Ag3RhF6 (Fmmm, no. 69) / ML-HSE06 / predicted bandgap energy: 2.42 eV